A fitted model's guesses for real and hypothetical materials

We ran ML-r2SCAN on Cu₄MnTe₄ (I4̄2m, tetragonal) and found that its cohesive energy with spin-orbit coupling is 3.12 eV/atom.